Estimated by a model fitted to DFT

surrogate r²SCAN+rVV10 gives tetragonal InGaAs2(100) [zincblende (110)] covered by cubic InAs(100) an interfacial work of separation of 1.2 J/m².
surrogate r²SCAN+rVV10 predicts that P6/mmm HfB2(0001) on Fd-3m LaPt2(110) has an interfacial work of separation of 4.5 J/m².
surrogate r²SCAN+rVV10 predicts that Fm-3m ErSb(100) on Fm-3m CaS(100) (remark: this method failed a lab check: work of separation) has an interfacial work of separation of 0.5 J/m².
surrogate r²SCAN+rVV10 predicts that In(101)/Si-ended X1 oxyorthosilicate-type La2SiO5(010) (remark: this method failed a lab check: a work of adhesion's change between two substrates) has an interfacial work of separation of 0.5 J/m².
surrogate r²SCAN+rVV10 predicts that R-3m NaErS2(10-14) on Pbca PdS2(001) has an interfacial work of separation of 0.5 J/m².
surrogate r²SCAN+rVV10 gives P6222 TaGe2(10-11) on Pnma Ru2Si(100) an interfacial work of separation of 4.6 J/m².
surrogate r²SCAN+rVV10 gives D03 LaMg3(111) covered by tetragonal CoPt(101) an interfacial work of separation of 3.3 J/m².
surrogate r²SCAN+rVV10 gives orthorhombic VB(010) covered by hexagonal Co(10-10) an interfacial work of separation of 5.6 J/m².
surrogate r²SCAN+rVV10 predicts that hexagonal Pt2B(0001) covered by orthorhombic ScGe2(010) has an interfacial work of separation of 3.4 J/m².
surrogate r²SCAN+rVV10 predicts that P-6m2 NbN(10-11) on I-42d AgGaS2(101) (remark: this method failed a lab check: work of separation) has an interfacial work of separation of 2.4 J/m².
surrogate r²SCAN+rVV10 gives orthorhombic HfSi2(010) covered by orthorhombic Cu2GeTe3(101) an interfacial work of separation of 2.2 J/m².
surrogate r²SCAN+rVV10 gives P3221 SiO2(01-11) on Fm-3m SrCl2(110) an interfacial work of separation of 1.1 J/m².
surrogate r²SCAN+rVV10 predicts that face-centered cubic Al(110) covered by monoclinic CuAl(001) has an interfacial work of separation of 2.5 J/m².
surrogate r²SCAN+rVV10 predicts that TiSi2(010) (Fddd) covered by tetragonal CuAl2(110) has an interfacial work of separation of 2.7 J/m².
surrogate r²SCAN+rVV10 gives hexagonal WS2(0001) covered by CaCu5-type YCo5(0001) (remark: this method failed a lab check: work of separation) an interfacial work of separation of 1.5 J/m².
surrogate r²SCAN+rVV10 predicts that Ca(001)/calcite-type MgCO3(10−14) (remark: this method failed a lab check: a work of adhesion's change between two substrates) has an interfacial work of separation of 0.7 J/m².
surrogate r²SCAN+rVV10 predicts that B3 BeTe(100) covered by L12 ScRh3(110) (remark: this method failed a lab check: work of separation) has an interfacial work of separation of 2.8 J/m².
surrogate r²SCAN+rVV10 gives hexagonal Sc2O2S(0001) covered by hexagonal C(0001) (remark: this method failed a lab check: work of separation) an interfacial work of separation of 0.3 J/m².
surrogate r²SCAN+rVV10 gives cubic CdF2(111) covered by hexagonal YSi2(11-20) (remark: this method failed a lab check: work of separation) an interfacial work of separation of 0.9 J/m².
surrogate r²SCAN+rVV10 predicts that Im-3m Nb(110) on Pnma Na2S5(110) (remark: this method failed a lab check: work of separation) has an interfacial work of separation of 3.2 J/m².
surrogate r²SCAN+rVV10 predicts that SnSe(100) (Pnma) covered by hexagonal MnTe(10-12) has an interfacial work of separation of 0.5 J/m².
surrogate r²SCAN+rVV10 predicts that trigonal Ag2F(10-10) covered by orthorhombic BaPd(010) has an interfacial work of separation of 2 J/m².
surrogate r²SCAN+rVV10 gives F-43m ErAuSn(110) on I-42d CdGeAs2(110) an interfacial work of separation of 1.6 J/m².
surrogate r²SCAN+rVV10 gives Be(0001)/TaN-ended ε-Fe2N-type Ta2N(11−21) (remark: this method has passed no lab check, and failed one on pairs that react) an interfacial work of separation of 3.7 J/m².
surrogate r²SCAN+rVV10 gives cubic ErAuSn(110) covered by hexagonal BaAgSb(10-10) an interfacial work of separation of 1.2 J/m².
surrogate r²SCAN+rVV10 gives tetragonal Pt2Si(100) covered by body-centered cubic Ta(111) an interfacial work of separation of 4.6 J/m².
surrogate r²SCAN+rVV10 predicts that α-CaF2(111) covered by cubic Cs2TeBr6(111) has an interfacial work of separation of 0.3 J/m².
surrogate r²SCAN+rVV10 predicts that Im-3m V(110) on Fm-3m NaCl(100) (remark: this method failed a lab check: work of separation) has an interfacial work of separation of 0.4 J/m².
surrogate r²SCAN+rVV10 gives cubic LaMg(110) covered by trigonal Ta2C(0001) an interfacial work of separation of 2.9 J/m².
surrogate r²SCAN+rVV10 predicts that cubic NaCl(100) covered by cubic BaSnO3(100) has an interfacial work of separation of 1 J/m².
surrogate r²SCAN+rVV10 predicts that Pm-3m BaMoO3(110) on Fd-3m Fe3O4(100) has an interfacial work of separation of 1.7 J/m².
surrogate r²SCAN+rVV10 gives stannite-type Cu2CdGeTe4(110) covered by inverse perovskite K3AuO(110) an interfacial work of separation of 0.8 J/m².